Neural-network predictions for materials that may not exist (not first-principles results)

a (010)-oriented AgBa2F8 surface (C2/m) (from the bulk band edges) was studied in ML-r2SCAN, where its valence band maximum below the vacuum level equals 7.46 eV.
Within ML-r²SCAN with HSE06's shift, amorphous magnesium lanthanum barium oxide (Mg0.77La0.19Ba0.04O1.095) (remark: a learned potential made the glass; this method failed a lab check) is found to have an estimated Tauc gap of 4.82 eV.
Mo2Cu7Ca2O18 (P-3) was studied in ML-r2SCAN, where its estimated band gap equals 0.05 eV.
Within ML-r²SCAN+rVV10 with HSE06 band edges, As-site S in BaAs2 (Pc) (in the growth environment that most promotes this defect) (remark: further charges may be stable) is found to have a formation energy (EF = Eg/2) of 1.62 eV.
Lu3YLa4K8Te16 (P2/m) was studied in ML-r²SCAN+rVV10, where its electron effective mass equals 0.59 m_e.
MnCa5N5 (P2/m) was studied in ML-r2SCAN, where its electron effective mass equals 2.69 m_e.
Within ML-r2SCAN, AlMn2Dy (P63/mmc) is found to have a shear modulus of elasticity of 51 GPa.
OsAl4H6 (R-3c) was studied in ML-r2SCAN, where its enthalpy of formation equals -0.19 eV/atom.
Within ML-r²SCAN+D4, Rb4MoS5 (P21) (temperature: 300) is found to have a κL (avg., isotopically pure, 300 K, r2SCAN-BTE) of 0.43 W/(m K).
Within ML-r2SCAN, a (102)-oriented CdRa3O4 surface (Pmmn) is found to have a surface energy σ of 0.51 J m-2.
Ta4Al2Tc3C5 (P-3m1) was studied in ML-r2SCAN, where its enthalpy of formation equals -0.44 eV/atom.
the LaLuO3/BaHf0.5Sn0.5O3 heterojunction, pseudomorphic on PrScO3(001) was studied in an ML model of a dielectric-dependent hybrid + spin-orbit coupling (remark: this method failed a lab check), where its ΔEc (second layer relative to the first layer) equals -0.83 eV.
Within ML-r2SCAN, ZnErKTe3 (Cmcm) is found to have a κL (avg., isotopically pure, 300 K, r2SCAN-BTE) of 1.02 W/(m K).
crystalline IrC on amorphous HfO2 was studied in ML-r2SCAN (remark: a learned potential made the glass), where its work of adhesion Wad for rigid separation equals 1.90 J m-2.
Within ML-r²SCAN+rVV10, a (001)-oriented BeMgCu4Si2Te8 surface (Pmmn) is found to have a surface energy σ of 0.39 J m-2.
Rb2NaScF6 (Fm-3m) was studied in ML-r2SCAN, where its electronic contribution to the dielectric constant from r2SCAN equals 2.11.
Cu2In16La3Ca3 (P-3m1) was studied in ML-r2SCAN, where its free-carrier plasma frequency equals 3.55 eV.
Within ML-r²SCAN+rVV10, Al2Si6BSb3 (R3m) is found to have an enthalpy of formation of 0.03 eV/atom.
Ni5CaP2 (Immm) was studied in ML-PBEsol, where its shear modulus of elasticity equals 72 GPa.
Within ML-HSE06, K-site Pm in ordered K2Hg0.5Cd0.5As0.5P0.5 (R3m) (remark: further charges may be stable; 4f levels left out) is found to have an ε(0/-) − Ev of 1.49 eV.
Ba-site Sr in BaF2 (Fm-3m) was studied in ML-HSE06 (remark: further charges may be stable), where its ε(+/0) − Ev equals 1.86 eV.
Within ML-HSE06 + spin-orbit coupling, the HgCdS (Hg content 18.75%)/InAs heterojunction, pseudomorphic on InP(001) (remark: this method failed a lab check) is found to have a ΔEv (first layer relative to the second layer) of -1.28 eV.
amorphous Si19Ge4Se64Te13 was studied in ML-r²SCAN with HSE06's shift (remark: a learned potential made the glass; this method failed a lab check), where its estimated Tauc gap equals 1.48 eV.
Ni-Ta amorphous alloy (42 at.% Ta, balance Ni, density 2.778 g/cm³) was studied in ML-r2SCAN (remark: a learned potential made the glass), where its static dielectric constant equals 18.1.